Machine-learning estimates, not calculations

Task: estimate the ML-estimated r²SCAN+rVV10 result for the TaIr3(111)/Gd2BiO2(001) interface.
Answer: work of separation per unit area 3.4 J/m2

Q: What does ML-estimated r²SCAN+rVV10 give for Pmn21 Cu3AsS4(010) on R-3m CuRhO2(01-12)?
A: The work of separation per unit area is 1.5 J/m2.